Estimated by a model fitted to DFT

the hexagonal TaS2 (0001)/MgCu2-type ScNi2 (111) interface was studied in ML-r2SCAN+rVV10, where its work of separation equals 2.8 J/m².
Pmc21 AlGaN2(010) [wurtzite (10-10)] on I41/amd ScVO4(100) was studied in ML-r2SCAN+rVV10, where its work of separation equals 0.7 J/m².
Fm-3m Th(111) on I4/mcm Mo5Si3(101) was studied in ML-r2SCAN+rVV10, where its work of separation equals 3.4 J/m².
the hexagonal WSe2 (0001)/rhombohedral KNdS2 (10-14) interface was studied in ML-r2SCAN+rVV10, where its work of separation equals 0.3 J/m².
Within ML-r2SCAN+rVV10, the D019 Ti3Al (10-10)/hexagonal BN (0001) interface (remark: this method failed a lab check: work of separation) is found to have a work of separation of 0.7 J/m².
Within ML-r2SCAN+rVV10, the cubic NiMnSb (111)/anti-ThCr2Si2-type Gd2BiO2 (101) interface is found to have a work of separation of 2.1 J/m².
the orthorhombic PdGe (111)/cubic TaC (100) interface was studied in ML-r2SCAN+rVV10, where its work of separation equals 1.7 J/m².
Within ML-r2SCAN+rVV10, the hexagonal TaB2 (0001)/tetragonal NiF2 (101) interface (remark: this method failed a lab check: work of separation) is found to have a work of separation of 1.6 J/m².
Within ML-r2SCAN+rVV10, the cubic Ti2C (100)/hexagonal YCuO2 (11-22) interface (remark: this method failed a lab check: work of separation) is found to have a work of separation of 2.2 J/m².
the tetragonal Co2B (101)/L12 TmIn3 (111) interface was studied in ML-r2SCAN+rVV10, where its work of separation equals 2.9 J/m².
Within ML-r2SCAN+rVV10, Fm-3m Au(111) on Fd-3m Ti2C(100) is found to have a work of separation of 2.8 J/m².
Within ML-r2SCAN+rVV10, P42/mnm RuO2(101) on Pm-3m VRh3(111) is found to have a work of separation of 3.4 J/m².
the rutile-type IrO2 (100)/tetragonal PdHg (101) interface was studied in ML-r2SCAN+rVV10, where its work of separation equals 1.4 J/m².
Within ML-r2SCAN+rVV10, the hexagonal Ru (10-10)/orthorhombic Cr3C2 (001) interface is found to have a work of separation of 5.8 J/m².
R-3c InF3(01-12) on Fm-3m RbI(110) was studied in ML-r2SCAN+rVV10, where its work of separation equals 0.7 J/m².
Within ML-r2SCAN+rVV10, Zr(0001) on PdSi(011) (MnP structure) (remark: this method has passed no lab check, and failed one on pairs that react) is found to have a work of separation of 3.8 J/m².
the tetragonal Hf5Te4 (110)/cubic ZrRu (110) interface was studied in ML-r2SCAN+rVV10, where its work of separation equals 2 J/m².
Within ML-r2SCAN+rVV10, the trigonal ZrTe2 (0001)/cubic CdF2 (110) interface (remark: this method failed a lab check: work of separation) is found to have a work of separation of 0.3 J/m².
Ba (110) in contact with ZnF2 (110) was studied in ML-r2SCAN+rVV10 (remark: this method failed a lab check: a work of adhesion's change between two substrates), where its work of separation equals 2.3 J/m².
Within ML-r2SCAN+rVV10, the tetragonal KAgO (101)/1:2 ordered perovskite Ba3MgNb2O9 (0001) interface is found to have a work of separation of 1 J/m².
the tetragonal Hf3Si2 (100)/cubic ZrN (100) interface was studied in ML-r2SCAN+rVV10, where its work of separation equals 2.7 J/m².
Within ML-r2SCAN+rVV10, CuPd (110) in contact with RuO2 (101) (remark: this method has passed no lab check, and failed one on pairs that react) is found to have a work of separation of 1.9 J/m².
the orthorhombic YGe3 (010)/trigonal BaMg2P2 (0001) interface was studied in ML-r2SCAN+rVV10 (remark: this method failed a lab check: work of separation), where its work of separation equals 1.4 J/m².
the orthorhombic Ir2Si (010)/antifluorite Rh2P (110) interface was studied in ML-r2SCAN+rVV10, where its work of separation equals 3.9 J/m².